InN6Ta3 (Pna2_1, No. 33) by ML-HSE06 => predicted VBM–CBM gap 2.28 eV
Ge2O10ScY3 (C2/c, No. 15) by ML-HSE06 => predicted VBM–CBM gap 5.81 eV
AlHgSbTe (Pmm2, No. 25) by ML-HSE06 => predicted VBM–CBM gap 0.66 eV
As2CdNa2Sr (Pmc2_1, No. 26) by ML-HSE06 => predicted VBM–CBM gap 0.77 eV
AsFS2Sr (P4/nmm, No. 129) by ML-HSE06 => predicted VBM–CBM gap 0.49 eV
Al2S4Sr (P4/nbm, No. 125) by ML-HSE06 => predicted VBM–CBM gap 4.62 eV
AlBLi2O4 (P2_1/c, No. 14) by ML-HSE06 => predicted VBM–CBM gap 6.75 eV
BaZnTi2N4 (Pca21) by ML-HSE06 => predicted VBM–CBM gap 3.09 eV
FrK2Rb6Na3I12 (P2/m) by ML-HSE06 => predicted VBM–CBM gap 4.61 eV
KMg2OsO6 (R-3) by ML-HSE06 => predicted VBM–CBM gap 1.25 eV
AlNaSe2 (Pna2_1, No. 33) by ML-GW (G0W0@r2SCAN) => predicted VBM–CBM gap 4.71 eV
B3BaLaS2Se5 (I4cm, No. 108) by ML-HSE06 => predicted VBM–CBM gap 2.95 eV